Approximate values from a learned model.

Calculations on Ge21.67Sn7.33Te3.67Si0.67O66.67 glass with ML-r2SCAN+rVV10 (remark: a learned potential made the glass) yield a mass density of 4.53 g cm⁻³.
With ML-r2SCAN meta-GGA, we obtain for Mg2AlCo3 (space group No. 166) an enthalpy of formation of -0.09 eV/atom.
With ML-r2SCAN+rVV10 with HSE06 band edges, we obtain for P63/mmc LiO(0001) on I41/amd TiO2(101) a valence band offset (film relative to the substrate) of 2.41 eV.
Calculations on the InxAl1−xAs (x = 0.8125)–InAs1−xPx (x = 0.625) heterointerface, (110) orientation, at the in-plane lattice constant of InP with ML-HSE06+SOC (remark: this method failed a lab check) yield a conduction band offset (second layer relative to the first layer) of 0.00 eV.
Calculations on Ca4Fe2Pd3S12 (space group No. 143) with ML-r2SCAN+rVV10 yield an enthalpy of formation of -1.11 eV/atom.
Calculations on Co6CuSi3Ni6 (space group No. 4) with ML-r2SCAN meta-GGA yield a bulk modulus K of 216 GPa.
With ML-HSE06+SOC, we obtain for the ZnS1−xSex (x = 0.5625)–Ge1−xSnx (x = 0.125) heterointerface, (001) orientation, at the in-plane lattice constant of GaAs (remark: this method failed a lab check) a valence band offset (first layer relative to the second layer) of -1.89 eV.
With ML-r2SCAN meta-GGA, we obtain for TiZn7In2Te9S (space group P3m1) an estimated E_g of 0.30 eV.